# Estimates from a network trained on simulations for materials that may not exist (not simulated directly)

With ML-DFT-r2SCAN, we obtain for NbVLi2O6 (R3) a hole effective mass of 2.84 m₀.

With ML-r2SCAN+rVV10 with HSE06 band edges, we obtain for ZrSiTe/1L h-BN (remark: this method failed a lab check) a Schottky barrier Φn of 3.74 eV.

With ML-r2SCAN+rVV10, we obtain for amorphous Sb66B34 oxide (remark: a learned potential made the glass) a mass density ρm of 4.81 g cm⁻³.

With ML-r2SCAN+rVV10 with HSE06 band edges, we obtain for a H interstitial defect in CdS (F-43m) (remark: further charges may be stable) a (0/+1) thermodynamic transition level above the valence band edge of 2.04 eV.